Machine-learning estimates (not calculations):

[ML-r2SCAN with HSE06 band edges] H-terminated diamond(110)–ZrCr2 interface (remark: this method failed a lab check): n-type Schottky barrier height = 4.09 eV
[ML-r2SCAN+rVV10 with HSE06 band edges] P-3m1 MgCl2(0001) on R-3m RbTbSe2(10-11) (remark: 4f levels left out): VBO (MgCl2 relative to RbTbSe2) = -4.24 eV
[ML-r2SCAN, quasi-harmonic to first order] CuFeGe4LaPt (P4mm, #99): mean linear thermal expansion coefficient at 300 K from r2SCAN = 12.6 ppm/°C
[ML-r2SCAN+rVV10] Sb(0001)–CuAl2-type Mo2B(101) interface (remark: this method failed a lab check): work of interfacial separation per unit area = 2.22 J/m²
[ML-HSE] NbO5Ru (P4/nmm, #129): estimated electronic band gap = 0.85 eV
[ML-r²SCAN] OYZr3 (Cmcm, #63), (021) facet: vacuum work function = 3.43 eV
[ML-r2SCAN+rVV10 with HSE06 band edges] tetragonal VNi3(001)/cubic GeTe(100) interface (remark: this method failed a lab check): n-type Schottky barrier height = 0.25 eV
[ML-r2SCAN+U+rVV10] Cl24Mn4Na2PbZn6 (R3, #146), for T = 300 K: isotopically pure lattice thermal conductivity = 0.55 W/mK
[ML-r2SCAN with HSE06 band edges] SrSi on GaN(10-10) (remark: this method failed a lab check): n-type Schottky barrier height = 0.81 eV
[ML-r²SCAN] beta-CCuNS (P6_3mc, #186), B_S (remark: further charges may be stable): ε(0/+1) − E_v = 0.12 eV
[ML-r2SCAN+rVV10] Br11Cl33La18Rh4U6 (R3, #146), (0001) facet: specific surface energy = 0.25 J/m²
[ML-r²SCAN] SiO2/HfO2 (amorphous, oxide dipole layer with Ra/Y = 75/25) (remark: a learned potential made the glass; this method failed a lab check; the HfO2 is largely crystalline): threshold voltage shift ΔV_th = -0.968 V
[ML-r2SCAN+rVV10 with HSE06 band edges] CuKTe (Pnma, #62), K_Cu, under the most favorable growth conditions for the defect (remark: further charges may be stable): formation energy for E_F in the middle of the band gap = 1.16 eV
[ML-r2SCAN+rVV10] MoSi2(110)/ML TiS3 junction: unrelaxed work of separation W_sep = 1.65 J/m²
[ML-r2SCAN+rVV10] C12H9Br2O4P (Pc, #7), (101) facet: ionization potential = 6.12 eV
[ML-r2SCAN+rVV10 with HSE06 band edges] La(001) on Na2O(111) (antifluorite structure): n-type Schottky barrier height = 0.62 eV
[ML-r²SCAN] LaMnSi (Pnma, #62), (101) facet: adsorption energy E_ads of N at the r2SCAN level = -1.90 eV
[ML-r2SCAN+rVV10 with HSE06 band edges] face-centered cubic Pt(100)/orthorhombic La2TiO5(010) interface (remark: this method failed a lab check): n-type Schottky barrier height = 2.50 eV
[ML-r²SCAN] LiO8Rh4Sc (F-43m, #216): modulus of rigidity = 48.3 GPa
[ML-r2SCAN+rVV10] rhombohedral BiAlO3(11-20) covered by monoclinic Ga2O3(100) (remark: this method failed a lab check): interface separation energy = 1.26 J/m²
[ML-r2SCAN+rVV10 on a learned potential's paths] CsI3KLi (P-3m1, #164), vacancy-mediated K self-diffusion, ion charge: 1, path: the easiest: migration energy = 0.48 eV
[ML-r2SCAN+rVV10] Al4Ga2Se15 (C2/m) (remark: without LO-TO splitting): ω_max(Γ) = 406 cm^-1
[ML-HSE] Li3BS3 (Pnma), Pm on Li's site (remark: further charges may be stable; 4f levels left out): ε(-1/0) − E_v = 3.85 eV
[ML-optB86b-vdW] PTe2Ti2 (R-3m, #166): ΔE_f = -0.95 eV atom⁻¹
[an ML model of the study of adsorption in HSE06 (starting from r2SCAN's structures)] AsCuTa (Pnma, #62), (112) facet: ΔE_ads(CO) at the HSE06 level = -1.73 eV
[ML-r²SCAN] CaCu7Zn5 (Imm2, #44): intraband plasma frequency = 5.84 eV
[ML-r²SCAN] Co2GaLa4Si9 (Pmmm, #47): ΔE_f = -0.63 eV atom⁻¹
[ML-r2SCAN+U] Co6F16MgNi (P-6m2, #187), (11-22) facet, from the bulk band edges: ionization potential = 7.20 eV
[ML-r2SCAN+rVV10 with HSE06 band edges] Ru(0001)–bixbyite-type Y2O3(110) interface: n-type Schottky barrier height = 2.41 eV
[ML-r²SCAN] Ag3F12RbZn4 (Im-3, #204), (301) facet: specific surface energy = 0.60 J/m²
[ML-r²SCAN] AsHf2 (I4/mcm, #140): bulk modulus = 148 GPa
[ML-r2SCAN+rVV10 with HSE06 band edges] Ru(0001)–rutile-type MgF2(101) interface: n-type Schottky barrier height = 3.40 eV